# Estimates from a network trained on simulations for known or invented materials

When Mn on Ba's site in Ba3P6O6N8 in P-3 is calculated with ML-hybrid DFT (HSE06) (remark: further charges may be stable), the transition level above valence band (0/-1) is 4.54 eV. We ran ML-hybrid DFT (HSE06) on $\mathrm{Vac_{As}}$ in Sc$_3$As$_5$O$_{12}$ in I-43m (remark: further charges may be stable) and found that its transition level above valence band (0/-1) is 1.48 eV. When B on Si's site in Ga2SiTe in P63/mmc is calculated with ML-r2SCAN with HSE06 band edges (remark: further charges may be stable), the transition level above valence band (0/-1) is 0.00 eV. When $\mathrm{Al_{i}}$ in Na$_2$LiAlH$_6$ in R-3m is calculated with ML-r2SCAN with HSE06 band edges (remark: further charges may be stable), the transition level above valence band (0/-1) is 3.38 eV.